Learned estimates of DFT results for materials that may not exist

Ba<sub>2</sub>Pd<sub>3</sub> (Cmcm, no. 63) | ML-DFT-r2SCAN | plasma frequency 1.92 eV
Al<sub>8</sub>BiAs<sub>7</sub> (F-43m, no. 216) | ML-DFT-r2SCAN | isotropic average of the lattice thermal conductivity tensor at 300 K without isotopic disorder (phonon Boltzmann equation, r2SCAN meta-GGA) 41 W/m·K